# Values estimated by a neural network for known or invented materials (not first-principles results)

ML-r²SCAN predicts that MgB2 on ZnO(000-1) has an interface energy per unit area of -3.30 J/m^2.
ML-r²SCAN gives Gd9Nb8Os3C10 [P-3m1, no. 164] a G-modulus of 75 GPa.
ML-r²SCAN gives Sc3Cu4SbRh4 [P3, no. 143] a formation energy from the elements of -0.58 eV per atom.
ML-r²SCAN gives a (310) slab of ScHf2Ge2 [P4/mbm, no. 127] a work function of 3.79 eV.